Estimated by a model fitted to DFT

We ran ML-HSE06 on the (Te(O)–C(O)) defect complex in rutile (TiO2) (remark: shallow levels aren't counted) and found that its trap level Et − Ev (8+/6+) is 1.08 eV.

We ran ML-HSE06 on interstitial Li next to interstitial Ni in diamond-cubic Ge [Fd-3m] and found that its complex binding energy (Li(i)¹⁺ + Ni(i)⁰ -> (Li(i)–Ni(i))¹⁺, > 0 is attractive) is 0.11 eV.

When the (H(i)–Zr(Mg)) defect complex in MgO [Fm-3m] is calculated with ML-predicted HSE06, the complex binding energy (Zr(Mg)¹⁺ + H(i)¹⁻ -> (Zr(Mg)–H(i))⁰, > 0 is attractive) is 1.43 eV.

When the (N(i)–F(As)) defect complex in zinc-blende GaAs is calculated with estimated HSE06, the complex binding energy (F(As)⁰ + N(i)¹⁻ -> (F(As)–N(i))¹⁻, > 0 is attractive) is 1.62 eV.

When the (Na(i)–H(i)) defect complex in Si-I is calculated with surrogate HSE06, the complex binding energy (H(i)¹⁺ + Na(i)¹⁺ -> (H(i)–Na(i))²⁺, > 0 is attractive) is -0.32 eV.

We ran ML-predicted HSE06 on the (O(i)–Ca(Si)) defect complex in beta-Si3N4 [P6_3/m] and found that its complex binding energy (Ca(Si)¹⁻ + O(i)⁰ -> (Ca(Si)–O(i))¹⁻, > 0 is attractive) is 1.37 eV.

When the (Na(Zr)–Na(Zr)) defect complex in monoclinic ZrO2 [P2_1/c] is calculated with ML-estimated HSE06, the complex binding energy (Na(Zr)³⁻ + Na(Zr)¹⁻ -> (Na(Zr)–Na(Zr))⁴⁻, > 0 is attractive) is 0.36 eV.

When the (Mn(i)–In(Al)) defect complex in wurtzite AlN [P6_3mc] is calculated with ML-estimated HSE06 (remark: shallow levels aren't counted), the trap level Et − Ev (2+/1+) is 2.03 eV.

When vacancy-assisted diffusion of substitutional ruthenium on carbon sites in SiC [F-43m] (3C, q = +1) is calculated with ML-estimated r2SCAN, the migration barrier is 4.69 eV.

We ran estimated HSE06 on La on Hf's site next to P on Hf's site in monoclinic HfO2 [P21/c] and found that its complex binding energy (La(Hf)¹⁻ + P(Hf)³⁻ -> (La(Hf)–P(Hf))⁴⁻, > 0 is attractive) is -0.06 eV.

We ran ML-predicted HSE06 on the (Fe(i)–Sn(Ge)) defect complex in zinc-blende SiGe (an ordered alloy) and found that its complex binding energy (Sn(Ge)⁰ + Fe(i)¹⁺ -> (Sn(Ge)–Fe(i))¹⁺, > 0 is attractive) is 0.09 eV.

When the (Mn(Zr)–Ba(Zr)) defect complex in HfZrO4 [Pc] (an ordered alloy) is calculated with estimated HSE06 (remark: shallow levels aren't counted), the trap depth Ec − Et (1-/2-) is 3.73 eV.

We ran surrogate HSE06 on the (Li(Ga)–Cd(Ga)) defect complex in beta-Ga2O3 and found that its complex binding energy (Cd(Ga)¹⁻ + Li(Ga)¹⁺ -> (Cd(Ga)–Li(Ga))⁰, > 0 is attractive) is 1 eV.

When the (Y(Al)–Sc(Al)) defect complex in corundum (Al2O3) is calculated with surrogate HSE06, the complex binding energy (Sc(Al)⁰ + Y(Al)⁰ -> (Sc(Al)–Y(Al))⁰, > 0 is attractive) is 0.11 eV.

When Sb on Si's site next to interstitial Li in α-quartz SiO2 [P3221] is calculated with ML-estimated HSE06, the complex binding energy (Sb(Si)¹⁻ + Li(i)¹⁻ -> (Sb(Si)–Li(i))²⁻, > 0 is attractive) is 1.03 eV.

We ran ML-HSE06 on the (O(As)–C(As)) defect complex in CuAu-I ordered InGaAs2 [P-4m2] (an ordered alloy) and found that its complex binding energy (C(As)¹⁻ + O(As)¹⁺ -> (C(As)–O(As))⁰, > 0 is attractive) is 0.31 eV.

When the (Li(i)–Cl(O)) defect complex in wurtzite ZnO [P6_3mc] is calculated with ML-HSE06, the complex binding energy (Cl(O)¹⁺ + Li(i)¹⁺ -> (Cl(O)–Li(i))²⁺, > 0 is attractive) is -0.43 eV.

We ran estimated r2SCAN on vacancy-assisted diffusion of substitutional strontium on niobium sites in Nb [Im-3m] (bcc) and found that its migration barrier is 1.32 eV.

When B on Y's site next to Be on Y's site in cubic Y2O3 [Ia-3] is calculated with ML-HSE06, the complex binding energy (B(Y)¹⁻ + Be(Y)¹⁻ -> (B(Y)–Be(Y))²⁻, > 0 is attractive) is 0.32 eV.

When B on Al's site next to Sr on Al's site in rhombohedral LaAlO3 [R-3c] is calculated with ML-estimated HSE06, the complex binding energy (neutral defects, > 0 is attractive) is 0.86 eV.

When Al migration by the interstitial mechanism in ZnTe [F-43m] (zinc-blende, charge +3) is calculated with ML-estimated r2SCAN, the migration barrier is 1.07 eV.

When Ga on B's site next to P on B's site in h-BN [P63/mmc] is calculated with ML-estimated HSE06, the complex binding energy (Ga(B)⁰ + P(B)¹⁺ -> (Ga(B)–P(B))¹⁺, > 0 is attractive) is 0.43 eV.

When the (Se(Sb)–F(Sb)) defect complex in zinc-blende GaSb [F-43m] is calculated with ML-HSE06, the complex binding energy (F(Sb)²⁻ + Se(Sb)¹⁺ -> (F(Sb)–Se(Sb))¹⁻, > 0 is attractive) is 0.76 eV.

We ran ML-estimated HSE06 on vanadium at an interstitial site paired with a calcium atom occupying a beryllium lattice site in wurtzite BeO (remark: shallow levels aren't counted) and found that its trap level Et − Ev (1+/0) is 6.79 eV.

We ran estimated HSE06 on the (Ni(i)–Co(i)) defect complex in zinc-blende InP [F-43m] and found that its complex binding energy (Co(i)¹⁺ + Ni(i)¹⁺ -> (Co(i)–Ni(i))²⁺, > 0 is attractive) is -0.01 eV.

When the (Co(i)–Si(Al)) defect complex in B3 AlAs is calculated with ML-HSE06 (remark: shallow levels aren't counted), the trap depth Ec − Et (1+/0) is 0.22 eV.

We ran ML-predicted HSE06 on the (Sn(In)–Nb(Zn)) defect complex in InGaZnO4 [P2/m] (an ordered alloy) (remark: shallow levels aren't counted) and found that its trap depth Ec − Et (3+/2+) is 0.67 eV.

We ran estimated r2SCAN on vacancy-assisted diffusion of substitutional lanthanum on yttrium sites in YOF [R-3m] (rhombohedral, q = -3) and found that its migration barrier is 3.11 eV.

We ran ML-estimated HSE06 on the (Ni(i)–Ga(Ca)) defect complex in α-CaF2 (remark: shallow levels aren't counted) and found that its trap level Et − Ev (2+/1+) is 4.4 eV.

We ran ML-estimated HSE06 on the (Re(Mo)–F(S)) defect complex in 2H-MoS2 [P6_3/mmc] (remark: shallow levels aren't counted) and found that its trap level Et − Ev (0/1-) is 1.39 eV.

We ran ML-predicted HSE06 on Nb on Sn's site next to interstitial Be in rutile SnO2 [P42/mnm] and found that its complex binding energy (Nb(Sn)¹⁺ + Be(i)²⁺ + 2 e⁻ -> (Nb(Sn)–Be(i))¹⁺, > 0 is attractive) is -0.39 eV.

We ran surrogate HSE06 on the (Co(i)–Cl(C)) defect complex in cubic diamond (C) (remark: shallow levels aren't counted) and found that its trap level Et − Ev (1+/0) is 2.69 eV.